{"formula": "PdSn on GaN(10-10)", "xc": "ML-r²SCAN with HSE06 band edges", "remark": "this method failed a lab check", "electron barrier [eV]": 1.27}
{"formula": "AlGaSb₂ (001) covered by VNi₂Ga", "xc": "ML-r²SCAN with HSE06 band edges", "remark": "this method failed a lab check", "electron barrier [eV]": 0.41}
{"formula": "CdS (10-10) covered by ZrZn", "xc": "ML-r²SCAN with HSE06 band edges", "remark": "this method failed a lab check", "electron barrier [eV]": 0.10}
{"formula": "AlGaAs₂ (110) covered by ScNi₂", "xc": "ML-r²SCAN with HSE06 band edges", "remark": "this method failed a lab check", "electron barrier [eV]": 0.69}
{"formula": "LaIr5 on Si(001)", "xc": "ML-r²SCAN with HSE06 band edges", "remark": "this method failed a lab check", "electron barrier [eV]": 0.51}
{"formula": "diamond (110) covered by WNi₄", "xc": "ML-r²SCAN with HSE06 band edges", "remark": "this method failed a lab check", "electron barrier [eV]": 4.40}
{"formula": "Ga₂AsSb (110) covered by ScP", "xc": "ML-r²SCAN with HSE06 band edges", "remark": "this method failed a lab check", "electron barrier [eV]": 0.17}
{"formula": "AlGaN₂ (0001) covered by Mo₂N", "xc": "ML-r²SCAN with HSE06 band edges", "remark": "this method failed a lab check", "electron barrier [eV]": 1.81}